{"compound": "C2H12AlN2O11P3", "space_group": "Cc", "method": "ML-r2SCAN+rVV10 shifted to the HSE06 gap", "refractive index n (λ → ∞)": 1.560}
{"compound": "Al2ZnTeSe3", "space_group": "P1", "method": "ML-r2SCAN+rVV10", "vt [km/s]": 2.41}
{"compound": "In4PdAl5", "space_group": "P4/mmm", "method": "ML-r²SCAN", "D(EF) [per eV per atom]": 0.375}
{"compound": "GaCrSb2O6", "space_group": "R-3", "method": "ML-r2SCAN+U shifted to the HSE06 gap", "photon energy at which the direct absorption coefficient reaches 1 μm⁻¹ [eV]": 3.71}